{"formula": "amorphous Mo40Bi30Ge24La6 oxide", "xc": "ML-r2SCAN with HSE06's shift", "remark": "a learned potential made the glass; this method failed a lab check", "refractive index at 633 nm": 2.03}
{"formula": "amorphous SiO2-Al2O3-B2O3 (25.7 mol% Al2O3 and 5.9 mol% B2O3, balance SiO2)", "xc": "ML-r2SCAN with HSE06's shift", "remark": "a learned potential made the glass; this method failed a lab check", "refractive index at 633 nm": 1.52}
{"formula": "amorphous La0.56Sn0.44OxNy (N/(N+O) = 0.05)", "xc": "ML-r2SCAN with HSE06's shift", "remark": "a learned potential made the glass; this method failed a lab check", "refractive index at 633 nm": 2.09}
{"formula": "amorphous La2O3/Bi2O3/Nb2O5-doped TiO2 (5.8 mol% La2O3, 5.8 mol% Bi2O3 and 4 mol% Nb2O5)", "xc": "ML-r2SCAN with HSE06's shift", "remark": "a learned potential made the glass; this method failed a lab check", "refractive index at 633 nm": 2.38}
{"formula": "amorphous In2O3-ZnO-HfO2-Ga2O3 (16.8 mol% ZnO, 15.1 mol% HfO2 and 2.5 mol% Ga2O3, balance In2O3)", "xc": "ML-r2SCAN with HSE06's shift", "remark": "a learned potential made the glass; this method failed a lab check", "refractive index at 633 nm": 2.12}
{"formula": "amorphous Al53Si38Fe9 oxide", "xc": "ML-r2SCAN with HSE06's shift", "remark": "a learned potential made the glass; this method failed a lab check", "refractive index at 633 nm": 1.62}
{"formula": "amorphous Sb48Sr19Sn17Al16 oxide", "xc": "ML-r2SCAN with HSE06's shift", "remark": "a learned potential made the glass; this method failed a lab check", "refractive index at 633 nm": 1.92}
{"formula": "amorphous Ti52Ni35H13 (2.403 g/cc)", "xc": "ML-r2SCAN with HSE06's shift", "remark": "a learned potential made the glass; this method failed a lab check", "refractive index at 633 nm": 2.52}
{"formula": "amorphous Hf0.89Zr0.11OxNy (N/(N+O) = 0.48)", "xc": "ML-r2SCAN with HSE06's shift", "remark": "a learned potential made the glass; this method failed a lab check", "refractive index at 633 nm": 2.49}
{"formula": "amorphous TiO2-Ta2O5-Al2O3 (28.9 mol% Ta2O5 and 12 mol% Al2O3, balance TiO2)", "xc": "ML-r2SCAN with HSE06's shift", "remark": "a learned potential made the glass; this method failed a lab check", "refractive index at 633 nm": 2.15}
{"formula": "amorphous Si0.62Ge0.38O2", "xc": "ML-r2SCAN with HSE06's shift", "remark": "a learned potential made the glass; this method failed a lab check", "refractive index at 633 nm": 1.52}
{"formula": "amorphous Al84Si16 oxynitride with 30% N", "xc": "ML-r2SCAN with HSE06's shift", "remark": "a learned potential made the glass; this method failed a lab check", "refractive index at 633 nm": 1.79}